Estimates from a network trained on simulations (not calculations).

We ran an ML model of the study of a defect (r²SCAN+rVV10, against HSE06's band edges, with one trapped carrier's self-interaction removed) on a S<sub>P</sub> center in phe-beryllium phosphorus nitride (remark: further charges may be stable) and found that its mid-gap defect formation energy in the most favourable chemical-potential limit is 3.9 eV. We ran ML-r²SCAN+D3 on glassy Se<sub>52</sub>Si<sub>33</sub>Te<sub>15</sub> (remark: a learned potential made the glass) and found that its formation energy E<sub>f</sub> is -0.3 eV atom⁻¹. When Ga<sub>2</sub>Zn<sub>2</sub>SeTe<sub>3</sub> (C2) is calculated with ML-DFT-r2SCAN, the r2SCAN high-frequency relative permittivity is 9. We ran ML-r²SCAN+rVV10 on Hg3SeS2 (Fdd2) and found that its estimated energy gap is 0.0 eV. We ran ML-r²SCAN with HSE06 band edges on F on O's site in La3SbO3 (C2/m) (in the growth that favours it most) (remark: further charges may be stable) and found that its midgap formation energy is 0.5 eV. We ran ML-r²SCAN+rVV10 on orthorhombic W<sub>2</sub>C (101) deposited on NaCl-type ThGe (100) (remark: this method failed a lab check) and found that its work of separation (WoS) is 3.4 J/m2. We ran ML-DFT-HSE06 on Cu<sub>2</sub>Na<sub>4</sub>Cs<sub>3</sub>Fr<sub>3</sub>P<sub>4</sub> (P2<sub>1</sub>2<sub>1</sub>2<sub>1</sub>) and found that its estimated energy gap is 1.3 eV. We ran ML-r²SCAN+rVV10 on glassy B<sub>0.44</sub>Bi<sub>0.32</sub>Si<sub>0.24</sub>O<sub>x</sub>N<sub>y</sub> (N/(N+O) = 0.5) (remark: a learned potential made the glass) and found that its dens. is 4.8 g/cm³. When the (0001) surface of SrMg4Al3Co4 (P3m1) is calculated with ML-DFT-r2SCAN, the vacuum work function is 2.6 eV. We ran ML-DFT-HSE06 on thorium germanate (001) (I4<sub>1</sub>/a) (from the bulk band edges) and found that its VBM depth below vacuum is 8.2 eV. We ran an ML model of a learned potential on glassy As<sub>14</sub>S<sub>45</sub>Se<sub>41</sub> and found that its dens. is 3.2 g/cm³. We ran ML-r²SCAN+rVV10 on the (11-22) surface of Zr5Sn3C (P63/mcm) and found that its vacuum work function is 3.8 eV. When InBaSi (11-21) (P-6m2) is calculated with ML-DFT-r2SCAN, the vacuum work function is 3.2 eV. We ran ML-DFT-r2SCAN on Pd<sub>2</sub>ZrGe<sub>2</sub> (I4/mmm) and found that its plasma frequency is 5.0 eV. We ran ML-DFT-r2SCAN on a v<sub>Ce</sub><sup>×</sup> center in CuCeAsC<sub>2</sub> (R3) (Ce-rich conditions) and found that its defect formation enthalpy ΔH<sub>f</sub> is 4.4 eV. We ran ML-r²SCAN+rVV10 on Ag<sub>6</sub>In<sub>2</sub>Be (P6<sub>3</sub>/mmc) and found that its estimated energy gap is 0.0 eV. When Y<sub>6</sub>Sb<sub>5</sub>Te (131) (C2/m) is calculated with ML-r²SCAN+rVV10, the γ<sub>surf</sub> is 0.7 J/m2. We ran ML-r²SCAN+rVV10 on a v<sub>Cd</sub><sup>×</sup> center in GeCd<sub>3</sub>S<sub>4</sub> (P-43m) (Cd-rich conditions) and found that its defect formation enthalpy ΔH<sub>f</sub> is 1.5 eV. When BiSbTe3 (R3m) (at 300 K) is calculated with ML-r²SCAN+rVV10, the κ<sub>lat</sub> without phonon-isotope scattering is 1.4 W/(m·K). We ran ML-r²SCAN with HSE06 band edges on a Pd<sub>Nb</sub> center in Pd<sub>3</sub>Nb<sub>2</sub>Se<sub>8</sub> (Pbam) (remark: further charges may be stable) and found that its (+1/0) donor level above the valence band is 0.4 eV. When InAlC<sub>3</sub>N<sub>6</sub> (10-12) (P6<sub>3</sub>/mmc) (from the bulk band edges) is calculated with ML-r²SCAN+rVV10, the VBM depth below vacuum is 7.0 eV. When NiSi on O-terminated diamond(111) is calculated with ML-r²SCAN with HSE06 band edges (remark: this method failed a lab check), the electron Schottky barrier is 3.0 eV. We ran ML-DFT-r2SCAN on a neutral O vacancy in Ca3Mg3Te2O12 (Ia-3d) (O-rich) and found that its defect formation enthalpy ΔH<sub>f</sub> is 3.9 eV. When Ni migration by the interstitial mechanism in Ni (Fm-3m) (path: the easiest) is calculated with ML-r²SCAN on a learned potential's paths, the diffusion barrier is 0.1 eV.